Rough figures, taken from calculations and perturbed at random

According to approximate r²SCAN, diffusion of the Zr_B-V_B complex in zinc-blende boron arsenide (F-43m) (charge state -2) has a migration barrier for 3D diffusion of 2.49 eV.

According to approximate HSE06, Zn on Ga's site next to a vacancy of O in InGaZnO4 (P2/m) (an ordered alloy) has a transition level ε(+/-) measured from the VBM of 3 eV.

According to approximate HSE06, the Ga-Te pair (Ga_As–Te_As) in zinc-blende gallium arsenide (F-43m) has a transition level ε(0/-) measured from the VBM of 0.43 eV.

At the approximate HSE06 level, the F-O pair (F_O–O_i) in hexagonal lanthana (remark: the host may rearrange around F_O–O_i(-3)) shows a binding energy E_b for (F_O–O_i)′′′ from F_O′ + O_i′′ (energy released on pairing) of 1.45 eV.

According to approximate HSE06, Ga on Hf's site next to Ti on Hf's site in HfZrO4 (Pc) (an ordered alloy) (remark: the host may rearrange around Ga_Hf–Ti_Hf(+1)) has a transition level ε(+/0) measured from the VBM of 0.67 eV.

At the approximate HSE06 level, the Al-Ta pair (Al_Sn–Ta_Sn) in rutile tin dioxide (P4_2/mnm) shows a binding energy E_b for (Al_Sn–Ta_Sn)^{•} from Al_Sn^{×} + Ta_Sn^{•} (energy released on pairing) of 0.44 eV.

According to approximate HSE06, the Ca-Sn pair (Ca_Ga–Sn_Ga) in monoclinic gallium(III) oxide has a binding energy E_b for (Ca_Ga–Sn_Ga)^{×} from Ca_Ga′ + Sn_Ga^{•} (energy released on pairing) of 0.71 eV.

At the approximate HSE06 level, the F-S pair (F_O–S_O) in monoclinic hafnia (remark: a level of F_O–S_O may be missing) shows a binding energy E_b for (F_O–S_O)^{•} from F_O^{•} + S_O^{×} (energy released on pairing) of -0.09 eV.

At the approximate HSE06 level, N on C's site next to interstitial H in C (Fd-3m) shows a transition level ε(+/0) measured down from the CBM of 4.12 eV.

According to approximate HSE06, the Be-Be pair (Be_B–Be_B) in c-boron nitride (remark: a level of Be_B–Be_B(0) may be missing) has a binding energy E_b for neutral pair from neutral constituents (energy released on pairing) of 1.26 eV.

According to approximate HSE06, the C-C pair (C_O–C_O) in alpha-aluminum oxide (R-3c) (remark: a level of C_O–C_O may be missing) has a binding energy E_b for (C_O–C_O)^{•} from C_O^{×} + C_O^{•} (energy released on pairing) of 4.67 eV.

At the approximate HSE06 level, the P-P pair (P_Si–P_Si) in β-silicon nitride (P6_3/m) shows a binding energy E_b for (P_Si–P_Si)′′ from P_Si′ + P_Si′ (energy released on pairing) of 0.6 eV.

At the approximate HSE06 level, the Na-H pair (Na_Ca–H_i) in calcium fluoride (CaF2) (Fm-3m) shows a transition level ε(0/2-) measured from the VBM of 7 eV.

At the approximate HSE06 level, the S-C pair (S_Si–C_i) in diamond cubic silicon (Fd-3m) (remark: S_Si–C_i(0) can rearrange into a lower defect; S_Si–C_i(0) has rearranged away from the named sites; S_Si–C_i can rearrange into a lower defect) shows a binding energy E_b for Fermi level at the conduction band minimum (energy released on pairing) of 2.62 eV.

According to approximate HSE06, the B-Li pair (B_Al–Li_Al) in w-aluminum nitride has a binding energy E_b for neutral pair from neutral constituents (energy released on pairing) of 0.55 eV.

According to approximate HSE06, Ge on Zr's site next to Si on Zr's site in monoclinic ZrO2 (P21/c) has a binding energy E_b for (Ge_Zr–Si_Zr)^{×} from Ge_Zr^{×} + Si_Zr^{×} (energy released on pairing) of 0.43 eV.